# Approximate values from a learned model for possibly hypothetical materials

RuAl(110) on HfSiO4(100) (zircon structure) by ML-r2SCAN+rVV10 (remark: this method failed a lab check) -> adhesion energy W_ad (capped at twice the metal's surface energy) 1.06 J/m2
film of Al (001) on Pt-ended delafossite-type PtCoO₂ (0001) by ML-r2SCAN+rVV10 (remark: this method failed a lab check) -> adhesion energy W_ad (capped at twice the metal's surface energy) 2.43 J/m2
film of Tl (0001) on rock salt-type LiF (110) by ML-r2SCAN+rVV10 (remark: this method failed a lab check) -> adhesion energy W_ad (capped at twice the metal's surface energy) 0.341 J/m2
film of Pb (111) on B-ended aluminium diboride-type AlB₂ (101̄4) by ML-r2SCAN+rVV10 (remark: this method failed a lab check) -> adhesion energy W_ad (capped at twice the metal's surface energy) 0.93 J/m2
film of Zn (0001) on spinel-type ZnGa₂O₄ (001) by ML-r2SCAN+rVV10 (remark: this method failed a lab check) -> adhesion energy W_ad (capped at twice the metal's surface energy) 0.79 J/m2
film of Zr (0001) on ZrO₂ (101) (tetragonal zirconia type) by ML-r2SCAN+rVV10 (remark: this method failed a lab check) -> adhesion energy W_ad (capped at twice the metal's surface energy) 2.54 J/m2
film of W (110) on Pt-ended delafossite-type PtCoO₂ (0001) by ML-r2SCAN+rVV10 (remark: this method failed a lab check) -> adhesion energy W_ad (capped at twice the metal's surface energy) 6.1 J/m2
film of Y (0001) on VSi-ended A15-type V₃Si (001) by ML-r2SCAN+rVV10 (remark: this method failed a lab check) -> adhesion energy W_ad (capped at twice the metal's surface energy) 2.43 J/m2
film of Ni (111) on C49-type ZrSi₂ (001) by ML-r2SCAN+rVV10 (remark: this method failed a lab check) -> adhesion energy W_ad (capped at twice the metal's surface energy) 3.89 J/m2
film of Ag (111) on Sc-ended aluminium diboride-type ScB₂ (112̄1) by ML-r2SCAN+rVV10 (remark: this method failed a lab check) -> adhesion energy W_ad (capped at twice the metal's surface energy) 1.85 J/m2
film of AgMg (110) on paratellurite-type TeO₂ (101) by ML-r2SCAN+rVV10 (remark: this method failed a lab check) -> adhesion energy W_ad (capped at twice the metal's surface energy) 1.16 J/m2
film of CuAu (101) on Zr-ended orthorhombic perovskite-type SrZrO₃ (101) by ML-r2SCAN+rVV10 (remark: this method failed a lab check) -> adhesion energy W_ad (capped at twice the metal's surface energy) 1.15 J/m2
film of Sb (0001) on Sr-ended orthorhombic perovskite-type SrHfO₃ (101) by ML-r2SCAN+rVV10 (remark: this method failed a lab check) -> adhesion energy W_ad (capped at twice the metal's surface energy) 0.381 J/m2
film of Cr (110) on delafossite-type PtCoO₂ (011̄2) by ML-r2SCAN+rVV10 (remark: this method failed a lab check) -> adhesion energy W_ad (capped at twice the metal's surface energy) 3.57 J/m2
film of Tl (0001) on HfO₂ (001) (tetragonal zirconia type) by ML-r2SCAN+rVV10 (remark: this method failed a lab check) -> adhesion energy W_ad (capped at twice the metal's surface energy) 0.452 J/m2
Os(0001) on Ta-ended TaN(10−11) (tungsten carbide structure) by ML-r2SCAN+rVV10 (remark: this method failed a lab check) -> adhesion energy W_ad (capped at twice the metal's surface energy) 5.1 J/m2
film of CoAl (110) on FeB-type TiB (101) by ML-r2SCAN+rVV10 (remark: this method failed a lab check) -> adhesion energy W_ad (capped at twice the metal's surface energy) 3.83 J/m2
film of TiAl (101) on scheelite-type PbWO₄ (001) by ML-r2SCAN+rVV10 (remark: this method failed a lab check) -> adhesion energy W_ad (capped at twice the metal's surface energy) 1.39 J/m2
film of Ni (001) on C40-type TaSi₂ (112̄1) by ML-r2SCAN+rVV10 (remark: this method failed a lab check) -> adhesion energy W_ad (capped at twice the metal's surface energy) 4.73 J/m2
film of Co (0001) on FeB-type TiSi (210) by ML-r2SCAN+rVV10 (remark: this method failed a lab check) -> adhesion energy W_ad (capped at twice the metal's surface energy) 3.63 J/m2
film of In (101) on litharge-type SnO (001) by ML-r2SCAN+rVV10 (remark: this method failed a lab check) -> adhesion energy W_ad (capped at twice the metal's surface energy) 0.463 J/m2
film of Zn (0001) on B-ended CuAl2-type Mo₂B (001) by ML-r2SCAN+rVV10 (remark: this method failed a lab check) -> adhesion energy W_ad (capped at twice the metal's surface energy) 1.14 J/m2
film of Cr (110) on thortveitite-type Y₂Si₂O₇ (111) by ML-r2SCAN+rVV10 (remark: this method failed a lab check) -> adhesion energy W_ad (capped at twice the metal's surface energy) 1.58 J/m2
film of TiN (001) on B-type pentoxide-type Nb₂O₅ (110) by ML-r2SCAN+rVV10 (remark: this method failed a lab check) -> adhesion energy W_ad (capped at twice the metal's surface energy) 1.34 J/m2
film of Cu₃Au (111) on anti-CdI2-type Nb₂C (011̄2) by ML-r2SCAN+rVV10 (remark: this method failed a lab check) -> adhesion energy W_ad (capped at twice the metal's surface energy) 3.20 J/m2
film of Tl (0001) on CuAl2-type Ta₂B (101) by ML-r2SCAN+rVV10 (remark: this method failed a lab check) -> adhesion energy W_ad (capped at twice the metal's surface energy) 0.92 J/m2
film of Cu₃Au (111) on MnP-type PtSi (011) by ML-r2SCAN+rVV10 (remark: this method failed a lab check) -> adhesion energy W_ad (capped at twice the metal's surface energy) 2.55 J/m2
film of Pt (001) on ThH2-type Pt₂Si (101) by ML-r2SCAN+rVV10 (remark: this method failed a lab check) -> adhesion energy W_ad (capped at twice the metal's surface energy) 3.33 J/m2
film of Sn (100) on B-ended aluminium diboride-type HfB₂ (0001) by ML-r2SCAN+rVV10 (remark: this method failed a lab check) -> adhesion energy W_ad (capped at twice the metal's surface energy) 1.20 J/m2
Os(0001) on KTaO3(110) (cubic perovskite structure) by ML-r2SCAN+rVV10 (remark: this method failed a lab check) -> adhesion energy W_ad (capped at twice the metal's surface energy) 1.19 J/m2
Cu(111) on BaSO4(001) (baryte structure) by ML-r2SCAN+rVV10 (remark: this method failed a lab check) -> adhesion energy W_ad (capped at twice the metal's surface energy) 0.470 J/m2
film of Cu (001) on sinoite-type Si₂N₂O (110) by ML-r2SCAN+rVV10 (remark: this method failed a lab check) -> adhesion energy W_ad (capped at twice the metal's surface energy) 1.72 J/m2